Estimates for ideal, clean interfaces

When Fm-3m Pb(100) on R-3c Al2O3(0001) is calculated with estimated r2SCAN+rVV10 (remark: this method failed a lab check: work of separation), the work of separation W_sep is 0.83 J m-2.
When P213 PdGa(110) on P-3m1 SiTe2(0001) is calculated with estimated r2SCAN+rVV10, the work of separation W_sep is 1.23 J m-2.
When P-6m2 NbN(10-12) on Aem2 Ta3S2(010) is calculated with estimated r2SCAN+rVV10, the work of separation W_sep is 2 J m-2.
We ran estimated r2SCAN+rVV10 on the orthorhombic ScSi(010)/hexagonal TaSi2(0001) interface and found that its work of separation W_sep is 3.2 J m-2.
When Ti(0001) on Ta2O5(111) (B-type pentoxide structure) is calculated with estimated r2SCAN+rVV10 (remark: this method failed a lab check: a work of adhesion's change between two substrates), the work of separation W_sep is 3.2 J m-2.
We ran estimated r2SCAN+rVV10 on the orthorhombic W2C(010)/CsCl-type NdCd(111) interface and found that its work of separation W_sep is 3.71 J m-2.
When Fm-3m Xe(110) on Fd-3m La2Zr2O7(110) is calculated with estimated r2SCAN+rVV10, the work of separation W_sep is 0.18 J m-2.
We ran estimated r2SCAN+rVV10 on the C15 YRh2(100)/M-LiTa3O8(110) interface (remark: this method failed a lab check: work of separation) and found that its work of separation W_sep is 1.37 J m-2.
When the bcc Ta(111)/fcc Pd(100) interface is calculated with estimated r2SCAN+rVV10, the work of separation W_sep is 5.35 J m-2.
We ran estimated r2SCAN+rVV10 on Rh(111) deposited on WSi-terminated W5Si3(110) (W5Si3 type) (remark: this method has passed no lab check, and failed one on pairs that react) and found that its work of separation W_sep is 5.23 J m-2.
When the monoclinic La2Si2O7(011)/monoclinic HfS3(001) interface is calculated with estimated r2SCAN+rVV10, the work of separation W_sep is 0.34 J m-2.
When the cubic Ir(100)/cubic Nb3Al2C(100) interface is calculated with estimated r2SCAN+rVV10, the work of separation W_sep is 5.47 J m-2.